# Properties predicted by machine learning for materials that may not exist

Compound	Method	Remark	Work of separation [J/m²]
F-43m AlAs(110) grown on R3m MoS₂(0001)	ML-r²SCAN+rVV10	this method failed a lab check	0.2
R-3m PtCoO₂(0001) grown on I4/mcm CsN₃(112)	ML-r²SCAN+rVV10	this method failed a lab check	1.4
Cmcm NiB(111) on P42/nmc HfO2(001)	ML-r²SCAN+rVV10	this method failed a lab check	1.3
P6₃/mmc Ti₃Al(0001) grown on P6/mmm HfB₂(10-11)	ML-r²SCAN+rVV10	this method failed a lab check	4.3
Ia-3d Y3Al5O12(110) on R-3m RbNdO2(10-14)	ML-r²SCAN+rVV10	this method failed a lab check	1.8
P-6m2 WC(11-20) grown on Fm-3m MgO(100)	ML-r²SCAN+rVV10	this method failed a lab check	1.3
Ibam Ba2ZnAs2(010) on P63mc AlN(11-20), fit 2	ML-r²SCAN+rVV10	this method failed a lab check	0.8
Pnnm FeAs₂(001) grown on P-3m1 ZrSe₂(0001)	ML-r²SCAN+rVV10	this method failed a lab check	0.8
Pm-3m YPt₃(100) grown on P6/mmm PrCd₅(11-21)	ML-r²SCAN+rVV10	this method failed a lab check	3.5
Fm-3m Fe₃Si(100) grown on Fm-3m KCl(100)	ML-r²SCAN+rVV10	this method failed a lab check	0.5
R-3m Ti₅Al₂C₃(0001) grown on F-43m ThNiSn(110)	ML-r²SCAN+rVV10	this method failed a lab check	3.3
I4₁md NbP(103) grown on R3m GeTe(11-20)	ML-r²SCAN+rVV10	this method failed a lab check	1.0
P6₃/mmc AuSn(0001) grown on Pm-3m PrHg(111)	ML-r²SCAN+rVV10	this method failed a lab check	2.6
Fm-3m HfC(100) on I-42d CaGeN2(001)	ML-r²SCAN+rVV10	this method failed a lab check	1.9
P-43m Cu₃TaSe₄(110) grown on C2/m Ga₂O₃(100)	ML-r²SCAN+rVV10	this method failed a lab check	0.5
I41md NbP(101) on P63/mcm Hf5Al3N(10-10)	ML-r²SCAN+rVV10	this method failed a lab check	3.5